## In1 Nb3 O10 Te2(201) surface (Pca21)
ML-r2SCAN meta-GGA results
surface formation energy: 0.57 J/m²

## stack with a mixed oxide of titanium (75%) and zirconium (25%) between amorphous SiO2 and amorphous HfO2
ML-r2SCAN meta-GGA results
remark: a learned potential made the glass; this method failed a lab check; the HfO2 is largely crystalline
threshold voltage shift ΔV_th: -0.066 V